Estimated by a model fitted to DFT

According to ML-estimated HSE06, Al on Si's site next to Ca on Si's site in alpha-quartz SiO2 [P3221] (remark: shallow levels aren't counted) has a charge-state transition level (2-/3-) referenced to the VBM of 4.78 eV.
According to ML-estimated HSE06, a Hf–Be defect pair (Hf_Be–Be_O) in bromellite (BeO) has a binding energy of the complex ((Be_O–Hf_Be)²⁺ from Be_O⁰ + Hf_Be²⁺, positive = bound) of 2.23 eV.
At the surrogate r2SCAN level, interstitial Ge (Ge_i) diffusion in rutile TiO2 [P42/mnm] (neutral charge state) shows a migration barrier of 0.86 eV.
At the ML-predicted HSE06 level, a Sc–Be defect pair (Sc_Al–Be_Al) in α-Al2O3 (remark: shallow levels aren't counted) shows a charge-state transition level (0/-) referenced to the VBM of 1.29 eV.
At the ML-estimated HSE06 level, a vacancy–Nb defect pair (V_Cd–Nb_Cd) in CdTe shows a binding energy of the complex (neutral pair from neutral constituents, positive = bound) of 1.1 eV.
According to ML-predicted HSE06, Au on C's site next to Cl on C's site in 4H-SiC [P63mc] has a binding energy of the complex ((Au_C–Cl_C)²⁺ from Au_C⁻ + Cl_C³⁺, positive = bound) of 1.82 eV.
According to ML-predicted HSE06, interstitial Pt (Pt_i) diffusion in bixbyite Sc2O3 [Ia-3] (4+ charge state) has a migration barrier of 2.33 eV.
According to estimated HSE06, B on Hf's site next to Sr on Hf's site in HfO2 [Pca21] has a binding energy of the complex (Fermi level at the host's own trapped hole's level, positive = bound) of 0.55 eV.
At the ML-predicted HSE06 level, an O–Mo defect pair (O_i–Mo_Al) in AlN (remark: shallow levels aren't counted) shows a charge-state transition level (3+/2+) referenced to the VBM of 0.73 eV.
According to ML-HSE06, a Na–Sn defect pair (Na_i–Sn_Ga) in β-Ga2O3 [C2/m] has a binding energy of the complex ((Sn_Ga–Na_i)²⁺ from Sn_Ga⁺ + Na_i⁺, positive = bound) of -0.38 eV.
According to ML-HSE06, N on S's site next to interstitial F in 2H-WS2 [P63/mmc] has a binding energy of the complex (p-type limit, E_F = E_v, positive = bound) of 0.23 eV.
According to estimated HSE06, a Si–Ge defect pair (Si_N–Ge_Ga) in GaN (remark: shallow levels aren't counted) has a charge-state transition level (+/0) referenced to the VBM of 0.9 eV.
According to ML-HSE06, a Cr–La defect pair (Cr_i–La_Mg) in MgO has a binding energy of the complex ((La_Mg–Cr_i)²⁺ from La_Mg⁺ + Cr_i⁺, positive = bound) of -0.35 eV.
At the surrogate HSE06 level, a Mn–Sr defect pair (Mn_i–Sr_Ce) in ceria (CeO2) (remark: shallow levels aren't counted) shows a charge-state transition level (+/0) under the CBM of 1.3 eV.
According to surrogate HSE06, a Nb–Mg defect pair (Nb_Zr–Mg_Zr) in monoclinic ZrO2 has a binding energy of the complex ((Mg_Zr–Nb_Zr)³⁻ from Mg_Zr²⁻ + Nb_Zr⁻, positive = bound) of -0.3 eV.
At the estimated HSE06 level, a Sb–Na defect pair (Sb_Hf–Na_Hf) in zircon-type HfSiO4 (remark: shallow levels aren't counted) shows a charge-state transition level (2-/4-) referenced to the VBM of 5.17 eV.
According to ML-predicted HSE06, a Hf–F defect pair (Hf_Al–F_As) in AlAs has a binding energy of the complex (E_F = E_v + E_g/2, positive = bound) of 0.91 eV.
According to ML-predicted HSE06, Lu on B's site next to Zn on B's site in c-BN has a binding energy of the complex (neutral pair from neutral constituents, positive = bound) of 0.65 eV.
At the ML-predicted HSE06 level, interstitial Zr (Zr_i) diffusion in ZnO (2+ charge state) shows a migration barrier of 1.23 eV.
According to ML-predicted HSE06, a Ga–Ca defect pair (Ga_Zn–Ca_Zn) in monoclinic InGaZnO4 [P2/m] (ordered alloy phase) has a binding energy of the complex (p-type limit, E_F = E_v, positive = bound) of -0.01 eV.
At the estimated r2SCAN level, interstitial vanadium diffusion in rutile SnO2 [P42/mnm] (2+ charge state) shows a migration barrier of 0.93 eV.
According to ML-estimated r2SCAN, interstitial Cr (Cr_i) diffusion in diamond-cubic C [Fd-3m] (1+ charge state) has a migration barrier of 2.13 eV.
According to ML-predicted HSE06, a Be–Ag defect pair (Be_Ga–Ag_Ga) in GaP (remark: shallow levels aren't counted) has a charge-state transition level (-/2-) referenced to the VBM of 0.6 eV.
According to ML-HSE06, a Be–F defect pair (Be_i–F_O) in bixbyite Y2O3 (remark: shallow levels aren't counted) has a charge-state transition level (3+/+) referenced to the VBM of 3.91 eV.
At the ML-estimated r2SCAN level, diffusion of the Ge_B-V_B complex in zincblende BAs [F-43m] (2+ charge state) shows a migration barrier of 4.31 eV.
At the surrogate HSE06 level, a Li–N defect pair (Li_i–N_Ge) in Ge shows a binding energy of the complex (neutral pair from neutral constituents, positive = bound) of 1.35 eV.
According to estimated HSE06, Mg on Si's site next to P on Si's site in Si2N2O [Cmc21] (remark: shallow levels aren't counted) has a charge-state transition level (-/3-) referenced to the VBM of 5.92 eV.
According to ML-HSE06, Hf on La's site next to Zn on La's site in hexagonal La2O3 [P-3m1] has a binding energy of the complex ((Hf_La–Zn_La)²⁺ from Hf_La⁺ + Zn_La⁺, positive = bound) of 0.38 eV.
At the ML-predicted r2SCAN level, interstitial Bi (Bi_i) diffusion in ordered ferroelectric Hf0.5Zr0.5O2 [Pc] (neutral charge state) shows a migration barrier of 1.27 eV.
According to ML-estimated r2SCAN, W migration by the interstitial mechanism in MoS2 [P63/mmc] (bulk 2H, charge 0) has a migration barrier of 1.42 eV.
At the ML-predicted HSE06 level, a Sb–Ag defect pair (Sb_Si–Ag_Si) in Si (remark: shallow levels aren't counted) shows a charge-state transition level (0/-) referenced to the VBM of 0.79 eV.
At the ML-estimated r2SCAN level, interstitial vanadium diffusion in tetragonal SnO [P4/nmm] (1+ charge state) shows a migration barrier of 0.85 eV.